compound & method & remark & work of separation [J/m²] \\
\hline
bilayer InSiTe3 & ML-r2SCAN+rVV10 & this method failed a lab check & 0.260 \\
LuOI bilayer & ML-r2SCAN+rVV10 & this method failed a lab check & 0.265 \\
bilayer Pt2VSi3 & ML-r2SCAN+rVV10 & this method failed a lab check & 0.442 \\
bilayer NbS₂Br₂ (space group 12) & ML-r2SCAN+rVV10 & this method failed a lab check & 0.224 \\
MoAg₂Se₄ bilayer & ML-r2SCAN+rVV10 & this method failed a lab check & 0.290 \\
bilayer As2S3 (group 2) & ML-r2SCAN+rVV10 & this method failed a lab check & 0.261 \\
ZrTeS₄ bilayer & ML-r2SCAN+rVV10 & this method failed a lab check & 0.254 \\
bilayer FeCl2 & ML-r2SCAN+rVV10 & this method failed a lab check & 0.207 \\